Estimates, from a fitted model

For each compound: ML-estimated E_g [electronvolts]; ML-estimated enthalpy of formation [eV/atom]; ML-estimated bulk modulus B [GPa]; ML-estimated rigidity modulus [GPa]; ML-estimated volume per atom [Å³]
Ca₂Mg₅Zr₈O₂₂F₂ (space group C2/m, no. 12) | 5.5, -3.60, 154, 80, 11.81
CaMg₀.₉₅Zn₀.₀₅SiO₄ | 7.1, -3.33, 110, 56, 12.20
Cd4SCl6 (space group Imm2) | 3.9, -1.21, 29.7, 12, 24.7
Tl₂Zn₃S₄ | 2.5, -0.74, 39.8, 20, 22.5
Na₂Cd(SiSe₃)₂ | 2.7, -0.85, 25.3, 12, 26.3
GdCu₃O₃ | 2.3, -1.72, 102, 30, 13.17
Cl₃Fe(CN)₆ (space group P3̄1m, no. 162) | 4.3, 0.14, 14.5, 7.0, 18.93
Si₂Au | 0.9, -0.03, 113, 49, 17.73